Approximate values from a learned model:

When a-S22Ge23Te52Se3 is calculated with ML-r2SCAN+D3 (remark: a learned potential made the glass), the energy of formation is 0.0 eV per atom.

We ran ML-r2SCAN with HSE06 band edges on Ga at the Ge position in hexagonal Bi2Ge3O9 [P63/m] (at the allowed chemical potentials that minimize its formation energy) (remark: further charges may be stable) and found that its formation energy (E_F = E_g/2) is 0.4 eV.

We ran ML-r2SCAN+rVV10 with HSE06 band edges on NiAl(110) on a MgTiO3(10−14) substrate and found that its barrier height Φ_Bn is 1.0 eV.

We ran ML-r2SCAN with HSE06's shift on amorphous 71SiO2-9.3B2O3-12CaO-7.7TeO2 (mol%) (remark: a learned potential made the glass; this method failed a lab check) and found that its estimated optical band gap E_g from the Tauc plot is 5.4 eV.

When Ta0.6Ho0.4O1.2/Si is calculated with ML-r2SCAN with hybrid band edges (remark: a learned potential made the glass; this method failed a lab check; 4f levels left out), the CBO (insulator minus the semiconductor) is 1.2 eV.

We ran ML-r2SCAN+rVV10 with HSE06 band edges on Pb at the Bi position in monoclinic BiSb3Te6 [Cm] (at the allowed chemical potentials that minimize its formation energy) (remark: further charges may be stable) and found that its formation energy (E_F = E_g/2) is -0.1 eV.

When Y2IrPd2PtGe2 [P-4m2] is calculated with ML-DFT-r2SCAN, the bulk elastic modulus is 139 GPa.

We ran ML-PBEsol with spin–orbit coupling on Ti3Zn [Cmcm] and found that its electron-phonon resistivity at 300 K is 109 μΩ-cm.

We ran ML-DFT-r2SCAN on amorphous W21Fe59B20 (remark: a learned potential made the glass; the modulus is about 15% above a fully relaxed glass's) and found that its modulus of elasticity is 192 GPa.

We ran ML-DFT-r2SCAN on rhombohedral RbTi3N4 [R-3m] and found that its formation energy from the elements is -1.5 eV per atom.

We ran ML-r2SCAN+rVV10 on the (10-12) face of trigonal NaSrYBr6 [P-31c] (from the bulk band edges) and found that its ionization energy is 7.6 eV.

We ran ML-r2SCAN+rVV10 on monoclinic LaPaS4 [C2/m] and found that its hole effective mass is 0.9 m_0.